Machine-learning estimates, not calculations

Task: estimate the estimated r²SCAN+rVV10 result for R-3m Bi3Se4(0001) on Fm-3m Au(111).
Answer: work of separation (WoS) 0.74 J m⁻²

Task: estimate the estimated r²SCAN+rVV10 result for hexagonal chromium aluminum carbide (0001) grown on trigonal InSiTe3(0001) (remark: this method failed a lab check: work of separation).
Answer: work of separation (WoS) 2.28 J m⁻²

Q: What does estimated r²SCAN+rVV10 give for PbFCl-type NdSF(001) grown on gallium selenide (0001) (P63/mmc)?
A: The work of separation (WoS) is 0.24 J m⁻².

Q: What does estimated r²SCAN+rVV10 give for cubic indium antimonide (110) grown on orthorhombic barium zinc oxysulfide (110)?
A: The work of separation (WoS) is 0.9 J m⁻².

Q: What does estimated r²SCAN+rVV10 give for orthorhombic platinum silicide (101) grown on orthorhombic platinum monogermanide (101)?
A: The work of separation (WoS) is 3.19 J m⁻².

Q: What does estimated r²SCAN+rVV10 give for Pnma Ru2Si(001) on P-6m2 WC(10-10)?
A: The work of separation (WoS) is 4.42 J m⁻².

Task: estimate the estimated r²SCAN+rVV10 result for monoclinic arsenic trisulfide (010) grown on PuBr3-type dysprosium chloride (010).
Answer: work of separation (WoS) 0.21 J m⁻²

Task: estimate the estimated r²SCAN+rVV10 result for cubic titanium nitride (100) grown on fcc cobalt(110).
Answer: work of separation (WoS) 2.6 J m⁻²

Task: estimate the estimated r²SCAN+rVV10 result for hexagonal magnesium(0001) grown on cubic lead sulfide (111) (remark: this method failed a lab check: work of separation).
Answer: work of separation (WoS) 0.36 J m⁻²

Q: What does estimated r²SCAN+rVV10 give for hexagonal magnesium diboride (10-11) grown on hexagonal chromium aluminum carbide (0001)?
A: The work of separation (WoS) is 4.26 J m⁻².

Task: estimate the estimated r²SCAN+rVV10 result for tetragonal hafnium dihydride (101) grown on tetragonal tellurium dioxide (101) (remark: this method failed a lab check: work of separation).
Answer: work of separation (WoS) 2.05 J m⁻²

Q: What does estimated r²SCAN+rVV10 give for tetragonal tantalum dioxide (100) grown on orthorhombic silver thiophosphate (010) (remark: this method failed a lab check: work of separation)?
A: The work of separation (WoS) is 0.54 J m⁻².

Task: estimate the estimated r²SCAN+rVV10 result for B2 TiRe(100) grown on cubic osmium monosilicide (110) (remark: this method failed a lab check: work of separation).
Answer: work of separation (WoS) 5.4 J m⁻²

Q: What does estimated r²SCAN+rVV10 give for the ditungsten boride (101)/aluminum(111) interface (remark: this method has passed no lab check, and failed one on pairs that react)?
A: The interfacial cleavage energy is 3.95 J m⁻².

Task: estimate the estimated r²SCAN+rVV10 result for tetragonal magnesium fluoride (100) grown on orthorhombic yttrium fluoride (010).
Answer: work of separation (WoS) 0.7 J m⁻²

Q: What does estimated r²SCAN+rVV10 give for hexagonal titanium diboride (0001) grown on cubic PtAl(100)?
A: The work of separation (WoS) is 4.31 J m⁻².

Q: What does estimated r²SCAN+rVV10 give for hexagonal rhenium(0001) grown on orthorhombic Nb3B4(001)?
A: The work of separation (WoS) is 4.84 J m⁻².

Task: estimate the estimated r²SCAN+rVV10 result for bcc sodium(110) grown on cubic vanadium nitride (100).
Answer: work of separation (WoS) 0.72 J m⁻²

Q: What does estimated r²SCAN+rVV10 give for tetragonal SmSF(001) grown on hexagonal lithium arsenide (10-10)?
A: The work of separation (WoS) is 0.56 J m⁻².

Task: estimate the estimated r²SCAN+rVV10 result for fcc cobalt(111) grown on hexagonal lanthanum fluoride selenide (0001) (remark: this method failed a lab check: work of separation).
Answer: work of separation (WoS) 1.01 J m⁻²

Task: estimate the estimated r²SCAN+rVV10 result for cubic MgPd(100) grown on α-Ti3SiC2(10-12).
Answer: work of separation (WoS) 3.3 J m⁻²

Q: What does estimated r²SCAN+rVV10 give for hexagonal Nb2AlC(0001) grown on C15 YRh2(111)?
A: The work of separation (WoS) is 3.96 J m⁻².

Task: estimate the estimated r²SCAN+rVV10 result for cubic LaRh2(100) grown on rhombohedral LaCuO3(01-12).
Answer: work of separation (WoS) 4.62 J m⁻²

Q: What does estimated r²SCAN+rVV10 give for the platinum silicide (111)/rhenium(0001) interface (remark: this method has passed no lab check, and failed one on pairs that react)?
A: The interfacial cleavage energy is 3.51 J m⁻².